| compound | symmetry | theory | result |
|---|---|---|---|
| ScLaRh2 | Fm-3m | ML-r²SCAN | lowest plasmon energy 11 eV |
| Cl4I16In4Mg2Re | P-1, triclinic | ML-r2SCAN+rVV10 | volumetric mass density 4.5 g cm⁻³ |